{"formula": "germanous oxide", "sg": "Pca21, orthorhombic", "case": "H_O", "xc": "ML-DD-RSH-CAM", "remark": "further charges may be stable", "ε(-1/0) − Ev [eV]": 1.44}
{"formula": "orthorhombic Y4C5(010) on trigonal CuScS2(11-20)", "xc": "ML-r2SCAN+rVV10", "remark": "this method failed a lab check", "work of separation [J m-2]": 1.86}
{"formula": "Eu6ErMg9MnH34", "sg": "Immm, orthorhombic", "xc": "ML-r2SCAN", "hole effective mass mh* [m_e]": 20.7}
{"formula": "gallium sesquioxide(001) surface", "sg": "P21/c, monoclinic", "case": "from the bulk band edges", "xc": "ML-HSE06", "IP [eV]": 9.02}
{"formula": "ScInO3", "sg": "R3c, rhombohedral", "xc": "ML-r2SCAN", "electron band mass [m_e]": 0.42}
{"formula": "film of 2H-AgAlO2(10-10) on rhombohedral AlF3(11-20)", "xc": "ML-r2SCAN+rVV10 with HSE06 band edges", "VBM of AgAlO2 relative to AlF3 [eV]": 5.29}
{"formula": "Zr4In7Se2", "sg": "R-3m, rhombohedral", "xc": "ML-r2SCAN", "E_f [eV per atom]": -0.59}
{"formula": "Pt host with Hg solute at T = 800 K", "xc": "ML-r2SCAN", "grain-boundary segregation free energy ΔG_seg [eV]": -0.31}